| Crystal | Method | Remark | Unrelaxed work of separation [J/m²] |
|---|---|---|---|
| Ni3Sb/SiO2 stack | ML-r2SCAN | a learned potential made the glass | 0.06 |
| Ti3Sn/Al2O3 stack | ML-r2SCAN | a learned potential made the glass | 1.63 |
| PbAl/HfSiO4 stack | ML-r2SCAN | a learned potential made the glass | 0.48 |
| Bi3Os/SiO2 stack | ML-r2SCAN | a learned potential made the glass | 0.04 |
| crystalline W3Ir/HfSiO4 stack | ML-r2SCAN | a learned potential made the glass | 1.92 |
| Ti3Cd/Al2O3 stack | ML-r2SCAN | a learned potential made the glass | 2.08 |
| crystalline Ti3Cu/SiO2 stack | ML-r2SCAN | a learned potential made the glass | 3.22 |
| crystalline NbPd/HfO2 stack, with 2 interfacial O atoms per nm² | ML-r2SCAN | a learned potential made the glass | 3.18 |